Predictions of a model fitted to DFT for known or invented materials (not first-principles results)

Q: What does ML-r²SCAN shifted to the HSE06 gap give for YGdTeO6 (space group P-31c)?
A: The birefringence (λ = 589 nm) is 0.06.

Q: What does ML-r2SCAN give for Mg3Al12Rh5 (space group P-62m, hexagonal)?
A: The B/G is 2.6.